Surrogate-model predictions

Crystal; Theory; Remark; Work of separation [J/m²]
TiH2(101) deposited on PtSi(100); ML-estimated r2SCAN+rVV10; -; 2.11
BaGeF6(10-10) deposited on triclinic HfZrO4(001) [baddeleyite (001)]; ML-estimated r2SCAN+rVV10; -; 0.69
cubic GeTe(100) deposited on ZnTe(110); ML-estimated r2SCAN+rVV10; -; 0.39
Im-3m Mo(100) on P21/c Pb2O3(100); ML-estimated r2SCAN+rVV10; this method failed a lab check: work of separation; 3.03
CdSnP2(110) deposited on KLuS2(10-14); ML-estimated r2SCAN+rVV10; -; 0.58
AlB2-type YSi2(10-10) deposited on Te(10-10); ML-estimated r2SCAN+rVV10; this method failed a lab check: work of separation; 0.63
V(110) on top of Sr-terminated SrSnO3(010) (orthorhombic perovskite type); ML-estimated r2SCAN+rVV10; this method failed a lab check: a work of adhesion's change between two substrates; 1.56
Co2Si(101) deposited on RbSmSe2(0001); ML-estimated r2SCAN+rVV10; this method failed a lab check: work of separation; 0.54